Machine-learning estimates (not first-principles results):

With an ML model of a dielectric-dependent hybrid+SOC, we obtain for the Ba0.5Pb0.5SnO3/KTa0.75Nb0.25O3 heterojunction on PbSnO3(001) (remark: this method failed a lab check) a barrier height for holes going from the first layer to the second layer of -0.01 eV.
With ML-HSE06+SOC, we obtain for Si0.15625Ge0.84375/Al0.125Ga0.875As0.5625Sb0.4375 on Si0.5Ge0.5(001) (remark: this method failed a lab check) a barrier height for electrons going from the first layer to the second layer of 0.09 eV.
Calculations on a-BLaOx (B:La = 58:42) with ML-r²SCAN+rVV10 (remark: a learned potential made the glass) yield a Young's modulus of 69 GPa.
Calculations on La2Ni3 on diamond(110) with ML-r²SCAN with HSE06 band edges (remark: this method failed a lab check) yield an n-type SBH of 4.11 eV.